Estimated by a model fitted to DFT

ML-estimated HSE06 gives a P_Ce substitution paired with a Te_O substitution in ceria (CeO2) (Fm-3m) (remark: shallow levels aren't counted) a position of the +1/-1 level above the VBM of 3.06 eV.

surrogate HSE06 gives a nearest-neighbor pair of substitutional Se on the Si sublattice and substitutional Li on the Si sublattice in 4H-SiC a complex binding energy for total charge 0 of 2.19 eV.

estimated HSE06 gives a fluorine atom at an interstitial site beside a Si_In substitution in zinc-blende InP a complex binding energy for total charge 0 of 0.5 eV.

ML-HSE06 gives the Ba-on-Zr substitution with the Sn-on-Zr substitution as its nearest neighbour in monoclinic ZrO2 (P21/c) (remark: shallow levels aren't counted) an energy of the -2/-4 transition below the conduction band bottom of 0.62 eV.

surrogate HSE06 gives a single Y atom replacing Ca and Al substituting for Ca on neighbouring sites in fluorite CaF2 a binding energy (positive if they attract) (Al_Ca(+1) + Y_Ca(+1) → Al_Ca–Y_Ca(+2)) of -0.12 eV.

ML-estimated r2SCAN gives migration of interstitial Cr in YF3 (Pnma) (orthorhombic, charge 0) an activation energy for migration of 0.84 eV.

ML-estimated r2SCAN gives mobile interstitial C in charge state -2 in Cu2O (cuprite) a diffusion barrier of 1.23 eV.

ML-estimated HSE06 predicts that As on the Zn sublattice and the P-on-Zn substitution on neighbouring sites in zinc-blende ZnSe has a binding energy (positive if they attract) (As_Zn(-1) + P_Zn(0) → As_Zn–P_Zn(-1)) of 0.43 eV.

ML-estimated HSE06 gives Fe interstitial carrying total charge +3 in C (diamond-cubic) a rate-limiting migration barrier of 1.95 eV.

estimated r2SCAN predicts that Re(i) in charge state 0 in AlN (P63mc) (wurtzite) has an energy barrier for diffusion (excluding formation) of 1.61 eV.

ML-r2SCAN predicts that F on O moving with a neighbouring V_O carrying total charge +3 in anatase TiO2 has a migration barrier of 1.35 eV.

ML-HSE06 gives interstitially diffusing Si carrying total charge +2 in ZnO (P63mc) (wurtzite) a migration barrier of 1.1 eV.

ML-predicted HSE06 predicts that the Lu_In-Mn_i pair in cubic In2O3 has a binding energy in the neutral charge state of 0.06 eV.

ML-estimated HSE06 gives substitutional C on the O sublattice next to interstitial Co in monoclinic HfO2 (P21/c) a binding energy (positive if they attract) (C_O(-2) + Co_i(-1) → C_O–Co_i(-3)) of 0.28 eV.

ML-r2SCAN predicts that the Sr_Al–V_Al complex [-4] in Al2O3 (C2/m) (θ-phase) has a migration barrier of 3.07 eV.

ML-predicted HSE06 gives the first-neighbour pair formed by Pd occupying one Si site and Te occupying one Si site in Si-I (remark: shallow levels aren't counted) a transition level above valence band (+2/+1) of 0.25 eV.

ML-estimated r2SCAN gives Mn on Mg moving with a neighbouring V_Mg carrying total charge +3 in MgO (rock-salt) a kinetic barrier to long-range diffusion of 3.31 eV.

surrogate HSE06 gives the first-neighbour pair formed by Mg substituting for Si and one Cr atom in an interstitial position in α-quartz SiO2 (P3221) (remark: shallow levels aren't counted) an energy of the 0/-1 transition above the valence band top of 3.75 eV.

estimated HSE06 gives the B_Si-P_Si pair in SiGe, ordered as zinc blende (the real alloy is random) a binding energy of the complex formed via B_Si(-1) + P_Si(+1) → B_Si–P_Si(0) of 0.28 eV.

ML-predicted HSE06 predicts that Cr on interstitial sites, q = +3 in ZnTe (F-43m) (zinc-blende) has a rate-limiting migration barrier of 1.23 eV.

ML-predicted HSE06 gives C on O's site next to Na on Si's site in hafnon, HfSiO4 (remark: shallow levels aren't counted) a transition level above valence band (-2/-3) of 4.89 eV.

ML-predicted HSE06 gives the 1NN complex of a single Ni interstitial with the Ga_Al substitutional defect in zinc-blende AlAs an energy released by the reaction Ga_Al(0) + Ni_i(+1) → Ga_Al–Ni_i(+1) of 0.09 eV.

estimated r2SCAN predicts that migration of interstitial B in Ga2O3 (C2/m) (β-phase, charge +1) has a migration enthalpy of 1.19 eV.

ML-r2SCAN predicts that vanadium migration by the interstitial mechanism in SnO (P4/nmm) (tetragonal, charge +4) has a migration barrier of 1.07 eV.

ML-predicted HSE06 predicts that a complex of interstitial N and the Al_Ge substitutional defect at nearest-neighbour separation in diamond-cubic Ge (Fd-3m) has a complex binding energy for total charge -1 of 0.61 eV.

ML-HSE06 predicts that an interstitial Cu atom and C substituting for Mo side by side in 2H-MoS2 has a binding energy of the -1 complex of 1.88 eV.

ML-estimated HSE06 predicts that a F interstitial beside Ag substituting for Zn in zinc-blende ZnS (remark: shallow levels aren't counted) has a thermodynamic 0/-1 level above the valence band of 0.67 eV.

ML-estimated HSE06 gives a nearest-neighbor pair of a Na_Ga substitution and Mn substituting for Ga in wurtzite GaN an energy lowering upon pairing, Mn_Ga(0) + Na_Ga(-1) → Mn_Ga–Na_Ga(-1) of 1.15 eV.

ML-estimated HSE06 predicts that a complex of boron substituting for silicon and niobium replacing a silicon atom in β-Si3N4 (remark: shallow levels aren't counted) has a transition level above valence band (-1/-2) of 4.73 eV.

estimated HSE06 predicts that a complex of Re substituting for Sc and Cl occupying one O site at nearest-neighbour separation in bixbyite Sc2O3 (remark: shallow levels aren't counted) has a +2/+1 thermodynamic level below the CBM of 1.97 eV.

surrogate HSE06 predicts that a nearest-neighbor pair of substitutional strontium on the gallium sublattice and molybdenum on the gallium site in zinc-blende GaAs (F-43m) has a charge-conserving binding energy for Mo_Ga(+2) + Sr_Ga(-1) → Mo_Ga–Sr_Ga(+1) of 0.66 eV.

ML-HSE06 gives tin at an yttrium site beside magnesium on the yttrium site in bixbyite Y2O3 a binding energy (positive if they attract) (Mg_Y(0) + Sn_Y(+1) → Mg_Y–Sn_Y(+1)) of 0.36 eV.